Estimates for ideal, clean interfaces

- iridium(111) on corundum-type alumina(0001): ML-predicted r²SCAN+rVV10 (remark: this method failed a lab check: a work of adhesion's change between two substrates) interface separation energy 1 J/m²
- Fm-3m La(110) on P63/mmc Ti2GaC(0001): ML-predicted r²SCAN+rVV10 work of separation per unit area 2.6 J/m²
- rhombohedral LiPb(01-12)/orthorhombic dicobalt silicide (100) junction: ML-predicted r²SCAN+rVV10 work of separation per unit area 2.3 J/m²
- monoclinic Co$_{2}$Al$_{9}$(011)/cubic YZn(110) junction: ML-predicted r²SCAN+rVV10 work of separation per unit area 2.7 J/m²